tetragonal BeSiAsP [P4₂bc, no. 106] by ML-r2SCAN -> hole mass 0.4 m_e
orthorhombic Tl₅CrBr₈ [Cmmm, no. 65] by ML-r2SCAN+U+rVV10 -> hole mass 1.0 m_e
rhombohedral Ba₇PbO₈ [R3m, no. 160] by ML-r2SCAN -> hole mass 1.6 m_e
triclinic C₉H₁₄Br₄ [P1̄, no. 2] by ML-r2SCAN+rVV10 -> hole mass 6 m_e
trigonal Zr₃IBr₇ [P3m1, no. 156] by ML-r2SCAN+rVV10 -> hole mass 4 m_e
trigonal BAlTeO₆ [P3̄1c, no. 163] by ML-r2SCAN -> hole mass 4 m_e
tetragonal Sr₃HfO₅ [P4/mmm, no. 123] by ML-r2SCAN -> hole mass 1.9 m_e
monoclinic K₅YO₄ [P2/m, no. 10] by ML-r2SCAN -> hole mass 7 m_e
monoclinic CaY₂Si₂S₈ [Cc, no. 9] by ML-HSE06 with spin-orbit coupling where it matters, averaged at 300 K, over all directions -> mean hole mass in HSE06 5 mₑ
monoclinic NpIBr₃ [C2/m, no. 12] by ML-r2SCAN+rVV10 -> hole mass 5 m_e
trigonal GaRbTeSe [P3m1, no. 156] by ML-r2SCAN+rVV10 -> hole mass 0.7 m_e
monoclinic Rb₄Sn(P₂S₆)₂ [C2/c, no. 15] by ML-r2SCAN+rVV10 -> hole mass 4 m_e
triclinic CaSi₃H₄O₆ [P1̄, no. 2] by ML-r2SCAN -> hole mass 6 m_e
rhombohedral Na₄RhSc₃S₈ [R3̄m, no. 166] by ML-r2SCAN -> hole mass 1.3 m_e
triclinic Be₃Tl₉HgSb₃Se₁₆ [P1̄, no. 2] by ML-r2SCAN+rVV10 -> hole mass 1.2 m_e
triclinic SrMg₅GeTe₄Se₂S [P1, no. 1] by ML-r2SCAN+rVV10 -> hole mass 1.3 m_e
Hf2ZrGeSe6S2 [P1] by ML-r2SCAN+rVV10 -> hole mass 0.7 m_e
tetragonal LiTa₂ReO₆F₁₄ [P4̄2₁m, no. 113] by ML-r2SCAN+rVV10 -> hole mass 43 m_e
V3Cr4Co2O15 [Pnna] by ML-r2SCAN+U -> hole mass 10 m_e
hexagonal LaScO₃ (lanthanum scandate) [P6̄, no. 174] by ML-r2SCAN -> hole mass 2.8 m_e
trigonal Cs₈Np₄Sn₃SbTe₁₆ [P3̄, no. 147] by ML-r2SCAN+rVV10 -> hole mass 2.0 m_e
monoclinic KThPa₂O₃N₃ [Cc, no. 9] by ML-r2SCAN+rVV10 -> hole mass 3 m_e
tetragonal Ba₃InTe₄Br [I4/mcm, no. 140] by ML-r2SCAN+rVV10 -> hole mass 0.8 m_e
monoclinic AgGaTeS [Cc, no. 9] by ML-r2SCAN+rVV10 -> hole mass 0.6 m_e